Estimated by a model fitted to DFT

| crystal | case | functional | migration barrier [eV] |
|---|---|---|---|
| tetragonal zirconium(IV) oxide | diffusion of interstitial La, q = +3 | ML-predicted DFT (r2SCAN) | 2.42 |
| zinc-blende ZnTe | diffusion of interstitial W, q = +2 | surrogate DFT (r2SCAN) | 1.13 |